formula  symmetry  case  theory  remark  result
Ta2NbMn  P-3m1, no. 164  -  ML-r2SCAN meta-GGA  -  plasma frequency 4.81 eV
FeSn2(CO3)2  C2/m  -  ML-r²SCAN+U+rVV10  -  hole mass 6.5 m_e
Sr3As8Te3  C2/m, no. 12  (2 0 -1) slab  ML-r²SCAN+rVV10  -  work function 4.45 eV
Cr3Ti2Si4  P21/c, no. 14  (0 0 1) slab  ML-r2SCAN meta-GGA  -  surface energy 2.11 J/m²
Au (gold)  Fm-3m, no. 225  dilute-limit Cu incorporation  ML-r2SCAN meta-GGA  -  heat of solution from its element 0.02 eV
Y13Si3AsO9  R3, no. 146  (11-20) slab  ML-RPBE  -  adsorption energy of N by RPBE -1.63 eV
C7H12K2O11W  P-1  (110) surface, from the bulk band edges  ML-r²SCAN+rVV10  -  ionization potential 5.97 eV
Sr3TiP3Pd  R-3m, no. 166  -  ML-r2SCAN meta-GGA  -  plasma frequency 1.79 eV
CoAl(110) on Si2N2O(010) (sinoite structure)  -  -  ML-r²SCAN+rVV10 with HSE06 band edges  -  electron barrier 4.08 eV
Co3Fe  Fm-3m, no. 225  (3 3 1) slab  ML-DFT (PBEsol)  -  work function 4.72 eV
Li4P2S6  P-3m1  N on S's site  ML-HSE06 hybrid DFT  further charges may be stable  transition level above valence band (0/-1) 0.61 eV
Be4Al5V3O16  P21/m  -  ML-HSE06 hybrid DFT  -  estimated band gap 2.86 eV
Li2CaGeO4  I-42m  Na on Ca's site  ML-r²SCAN with HSE06 band edges  further charges may be stable  transition level above valence band (0/-1) 1.32 eV
Mo3Mn3B4  Amm2, no. 38  -  ML-r2SCAN meta-GGA  -  shear modulus 188 GPa
CuP10  P-1, no. 2  C replacing P  ML-HSE06 hybrid DFT  further charges may be stable  transition level above valence band (0/-1) 0.49 eV
Ca3Ni2Ir7  R-3m, no. 166  -  ML-r2SCAN meta-GGA  -  estimated band gap 0.00 eV
TiSeS  P3m1  -  ML-r2SCAN meta-GGA  without LO-TO splitting  top optical phonon 348 cm⁻¹
amorphous Ge26Se49Si25  -  -  ML-r²SCAN+rVV10  a learned potential made the glass  density 3.93 g/cm³
osmium(0001) on a TiO2-terminated strontium titanate (001) substrate  -  -  ML-r²SCAN+rVV10 with HSE06 band edges  -  electron barrier 0.44 eV
copper(001) on a quartz-type silica(0001) substrate  -  -  ML-r²SCAN+rVV10 with HSE06 band edges  -  electron barrier 2.31 eV
MgH4Se2I2  P-1  -  ML-r²SCAN+rVV10  -  hole mass 1.39 m_e
Pd6Si2As  P-62m, no. 189  -  ML-r2SCAN meta-GGA  -  shear modulus 43.2 GPa
Pt  Fm-3m  dilute Ti solute  ML-r2SCAN meta-GGA  -  heat of solution from its element -4.15 eV
Hf2ZrSnB  P42/mcm  -  ML-HSE06 hybrid DFT  -  estimated band gap 0.00 eV